Calculated results with some random noise added

Compound  Space group  System  Functional  Result
α-Al2O3  R-3c, no. 167  germanium substitutional on aluminum complexed with a carbon substitutional on oxygen  approximate DFT-HSE06  E(+1/0) - E_VBM 2.41 eV
HfO2  P21/c, no. 14  diffusion of interstitial titanium, monoclinic, q=+4  approximate DFT-HSE06  migration energy along [1 0 1] 2.28 eV